These calculated values have been blurred a little, so none is exact

Compound, Symmetry, Case, Functional, Remark, Result
quartz (silica), P3221, complex of a Ga-on-Si substitution and a Ga-on-Si substitution (Ga_Si–Ga_Si), approximate HSE06, -, (0/−1) CTL below the CBM 6.41 eV
ferroelectric orthorhombic hafnium oxide, -, complex of a Zr-on-Hf substitution and the Hf vacancy (Zr_Hf–V_Hf), approximate HSE06, Zr_Hf–v_Hf(-4) may not be converged; Zr_Hf–v_Hf can rearrange into a lower defect, (−2/−4) CTL below the CBM 3.94 eV
rutile titanium dioxide, -, complex of a F-on-O substitution and a Nb-on-Ti substitution (F_O–Nb_Ti), approximate HSE06, sensitive to the host's soft mode, (+2/+1) CTL below the CBM 0.03 eV
zinc-blende gallium arsenide, -, complex of an O-on-As substitution and the Ga vacancy (O_As–V_Ga), approximate HSE06, -, (0/−1) CTL below the CBM 1.03 eV
monoclinic ZrO2, P21/c, Ca on Zr's site next to N on O's site, approximate HSE06, Ca_Zr–N_O(+5) may not be converged, (+5/+3) CTL below the CBM 5.12 eV